Crystal	Space group	System	Theory	Remark	Result
K6CoBr2Cl6	I4/mcm	-	ML-r²SCAN+U	-	CBM effective mass 37 mₑ
KVO2(SO4)·H2O	P21/c	(11-2) surface	ML-r²SCAN	-	E_surf 0.29 J m-2
hexagonal ZrB2(10-11)/tetragonal Ti4O5(001) interface	-	-	ML-r²SCAN+rVV10	this method failed a lab check	work of separation (WoS) 2.28 J m-2
monoclinic Sn2MnS4	C2/m	T = 300 K	ML-r²SCAN+rVV10	-	monoisotopic lattice thermal conductivity 1.51 W m-1 K-1
tetragonal Sc3LiTe4	I4/mmm	(Li_Sc + Sc_Li) defect complex, charge: 0	ML-r²SCAN	-	close anti-site pair energy 0.15 eV
(010)-oriented orthorhombic ZrBi2CaS6 surface	Fdd2	-	ML-r²SCAN	-	ionization potential 5.97 eV
(-111)-oriented triclinic TiNb48Si15 surface	P1	-	ML-r²SCAN	-	E_surf 2.39 J m-2
Sr2PtGa	P21/m	(20-1) surface	ML-r²SCAN	-	work function φ 2.47 eV
orthorhombic Ti2O2N2Br2	P212121	-	ML-r²SCAN+rVV10	-	CBM effective mass 3.9 mₑ
(10-10)-oriented hexagonal ZrHfN2 surface	P-62m	-	an ML model of the study of adsorption in HSE06 (starting from r²SCAN's structures)	-	energy of adsorption of H2O from the Heyd–Scuseria–Ernzerhof (HSE06) functional -1.22 eV
hexagonal Ga2MnSc6	P-62m	-	ML-r²SCAN	-	predicted electronic band gap 0.00 eV
monoclinic Ho3PrS6	P21/m	-	ML-r²SCAN	-	high-frequency relative permittivity 6.31
orthorhombic MnBr2Cl	Pnna	-	ML-HSE06	-	predicted electronic band gap 0.39 eV
cubic Cs2TeBr6(111)/SiO2(110) (I-42d) heterostructure	-	-	ML-r²SCAN+rVV10 with HSE06 band edges	-	ΔE_v (Cs2TeBr6 relative to SiO2) 2.81 eV
melt-quenched amorphous 63P2O5-37Bi2O3 (mol%)	-	-	ML-r²SCAN	a learned potential made the glass	low-frequency dielectric constant 12.7
film of Os on CdZnTe2(001)	-	-	ML-r²SCAN	-	interfacial energy per unit area (γ_int) 2.11 J m-2
trigonal LaGdRb2O4	P-3m1	-	ML-r²SCAN	-	hole eff. mass 4.8 mₑ
Ac7SiBi2N2	I4/mmm	-	ML-r²SCAN+rVV10	-	shear modulus G 29.5 GPa
Na(110)–LiNbO3(11−20) (lithium niobate type) interface	-	-	ML-r²SCAN+rVV10 with HSE06 band edges	-	electron barrier height 0.30 eV
monoclinic Sc2TbRb3Se6	C2/m	-	ML-r²SCAN+rVV10	-	CBM effective mass 0.70 mₑ
monoclinic Mg2As2O7·2H2O	P21/c	-	ML-r²SCAN	-	hole eff. mass 9.4 mₑ
Pm-3m YZn(110) on P31c Si3N4(10-10)	-	-	ML-r²SCAN+rVV10 with HSE06 band edges	this method failed a lab check	electron barrier height 3.55 eV
monoclinic BiSn3K2	C2/m	-	ML-r²SCAN+rVV10	-	bulk modulus 23.3 GPa
(11-21)-oriented trigonal Lu2C surface	P-31m	-	ML-RPBE	-	hydrogen adsorption energy calculated with the RPBE functional -1.04 eV
β-Al0.25In0.5Ga1.25O3/β-Ga2O3 heterostructure (substrate: β-Al0.75In0.25GaO3(−201))	-	-	an ML model of a dielectric-dependent hybrid+SOC	this method failed a lab check	ΔE_v (β-Al0.25In0.5Ga1.25O3 relative to β-Ga2O3) 0.37 eV
Pd(001)–Ca-terminated CaTiO3(010) (orthorhombic perovskite type) interface	-	-	ML-r²SCAN+rVV10 with HSE06 band edges	-	electron barrier height 1.63 eV
ScSe3	Cmcm	-	ML-r²SCAN+rVV10	without LO-TO splitting	highest optical phonon frequency at Γ 269 cm⁻¹
2L-MgZrBr6	-	-	ML-r²SCAN+rVV10	this method failed a lab check	reversible work of separation per unit interface area 0.204 J m-2
film of HfAl3 on c-BN(110)	-	-	ML-r²SCAN with HSE06 band edges	this method failed a lab check	electron barrier height 2.73 eV
melt-quenched amorphous Si0.61Ta0.25Y0.14O1.572N0.322	-	-	ML-r²SCAN	a learned potential made the glass	energy of formation -2.67 eV/atom
In0.25Ga0.75As0.25Sb0.75/Hg0.375Mg0.625S0.4375Se0.5625 heterostructure (substrate: ZnSe0.5625Te0.4375(001))	-	-	ML-HSE06+SOC	this method failed a lab check	ΔE_v (In0.25Ga0.75As0.25Sb0.75 relative to Hg0.375Mg0.625S0.4375Se0.5625) 1.87 eV
hexagonal CaH2	P-62m	T = 300 K	ML-r²SCAN	-	monoisotopic lattice thermal conductivity 13.4 W m-1 K-1